Estimates, from a fitted model

Figure 3. Structure of Pt0.995Au0.005As2, whose ML-estimated phonon thermal conductivity is 33 W/m·K.